UTl3Ag4S6 is characterized by an ML-estimated volume per atom V₀ of 25 Å³ per atom.